Values estimated by a neural network for known or invented materials (not calculations).

ML-r2SCAN+rVV10 run on PaWO4 (P21/c, #14) finished: bulk modulus = 199 GPa